Estimates, from a fitted model

For each compound: ML-estimated characteristic Debye temperature [K]; ML-estimated melting point T_m [kelvins]
BaPPt3 182 1678
As15Au18Dy6Nb3Pd 182 1256
ScIn2Cu 293 1205
I7Ni2Rb3 109 726
Ti2ZrO0.54N0.46 417 1931
Au2MnO4Pb 216 1276
Ca3Ge3Mo2O12 503 1753
Cr0.8Fe1.2As 347 1312
As3Ga2Rb2 213 1094
Li1.94In1.53Ag0.4982Pd0.0318 [F-43m] 240 836
Sr0.01Ca0.99Cu1.86P2 350 1415
As6In2Yb5 213 1548
P2Se 209 680
AlCaGe 286 1337
Ca0.985Pb0.007VH1.746O1.164 532 1558
AlCr3Co 541 1644